Estimated by a model fitted to DFT

crystal	symmetry	case	method	result
wurtzite AlN	P63mc, #186	As(Al)-Ti(Al) complex	ML-estimated HSE06	binding energy (positive if they attract) (As_Al(+2) + Ti_Al(+1) → As_Al–Ti_Al(+3)) -1.06 eV
sinoite (Si2N2O)	-	Te(O)-V(Si) complex	ML-estimated HSE06	binding energy (positive if they attract) (Te_O(0) + v_Si(-2) → Te_O–v_Si(-2)) 4.76 eV
zinc-blende Si0.5Ge0.5	F-43m, #216	O(Si)-V(Si) complex, an ordered alloy	estimated HSE06	binding energy (positive if they attract) (between neutral defects) 1.55 eV
hexagonal La2O3	P-3m1, #164	Cu(i)-Li(i) complex	surrogate HSE06	binding energy (positive if they attract) (between neutral defects) 1.19 eV
β-Si3N4	-	Y(Si)-V(Si) complex	ML-predicted HSE06	binding energy (positive if they attract) (Y_Si(-1) + v_Si(0) → Y_Si–v_Si(-1)) 1.99 eV
monoclinic ZrO2	P21/c	vacancy of Zr next to interstitial vanadium (V, which isn't a vacancy)	ML-HSE06	binding energy (positive if they attract) (between neutral defects) 7.96 eV
2H-WS2	P63/mmc	Ta on W's site next to interstitial Ni	ML-predicted HSE06	binding energy (positive if they attract) (Ta_W(-1) + Ni_i(+1) → Ta_W–Ni_i(0)) 0.58 eV
θ-Al2O3	-	C(O)-W(Al) complex	estimated HSE06	binding energy (positive if they attract) (Fermi level at the valence band's top) -3.81 eV
low quartz (SiO2)	-	B(Si)-O(i) complex	estimated HSE06	binding energy (positive if they attract) (B_Si(0) + O_i(0) → B_Si–O_i(0)) 1.99 eV
monoclinic Ga2O3	-	Ca(Ga)-F(i) complex	estimated HSE06	binding energy (positive if they attract) (Ca_Ga(0) + F_i(+1) → Ca_Ga–F_i(+1)) 1.03 eV
2H-WSe2	P63/mmc	Cu on W's site next to interstitial H	ML-HSE06	binding energy (positive if they attract) (Fermi level at the conduction band's bottom) 1.18 eV
ordered Hf0.5Zr0.5O2	Pc, #7	Al(Hf)-Zn(Hf) complex, an ordered alloy	estimated HSE06	binding energy (positive if they attract) (between neutral defects) 1.21 eV
argutite (GeO2)	-	As(Ge)-Se(O) complex	ML-HSE06	binding energy (positive if they attract) (As_Ge(+1) + Se_O(0) → As_Ge–Se_O(+1)) 0.21 eV
Ga1 In1 O4 Zn1	P2/m, #10	Na(Zn)-S(O) complex, an ordered alloy	ML-HSE06	binding energy (positive if they attract) (Na_Zn(-1) + S_O(0) → Na_Zn–S_O(-1)) 0.02 eV
Hf1 O4 Si1	I41/amd, #141	Zn(Hf)-V(Si) complex	surrogate HSE06	binding energy (positive if they attract) (between neutral defects) 1.39 eV
zinc-blende GaAs	F-43m	interstitial Li next to interstitial vanadium (V, which isn't a vacancy)	ML-HSE06	binding energy (positive if they attract) (Li_i(+1) + vanadium_i(+2) → Li_i–vanadium_i(+3)) -0.45 eV
B4 ZnO	-	Cu(Zn)-Fe(Zn) complex	ML-predicted HSE06	binding energy (positive if they attract) (Fermi level at the valence band's top) -0.05 eV
bixbyite In2O3	Ia-3	Ga on In's site next to a vacancy of In	surrogate HSE06	binding energy (positive if they attract) (Fermi level at the conduction band's bottom) 0.13 eV
Si-I	-	Bi(Si)-Fe(i) complex	ML-HSE06	binding energy (positive if they attract) (Bi_Si(+1) + Fe_i(+1) → Bi_Si–Fe_i(+2)) -0.37 eV
zircon (ZrSiO4)	-	Sn(Si)-Mn(i) complex	ML-estimated HSE06	binding energy (positive if they attract) (between neutral defects) 0.49 eV
CuAu-I ordered In0.5Ga0.5As	-	Sb(Ga)-Sn(In) complex, an ordered alloy	ML-HSE06	binding energy (positive if they attract) (Sb_Ga(+2) + Sn_In(+1) → Sb_Ga–Sn_In(+3)) -0.58 eV
4H-SiC	P63mc	S on C's site next to S on C's site	surrogate HSE06	binding energy (positive if they attract) (S_C(0) + S_C(+1) → S_C–S_C(+1)) 0.33 eV
wurtzite GaN	P63mc	In on Ga's site next to interstitial O	estimated HSE06	binding energy (positive if they attract) (between neutral defects) -0.09 eV
ZnTe	F-43m	B on Zn's site next to Cd on Zn's site	surrogate HSE06	binding energy (positive if they attract) (B_Zn(-1) + Cd_Zn(0) → B_Zn–Cd_Zn(-1)) 0.17 eV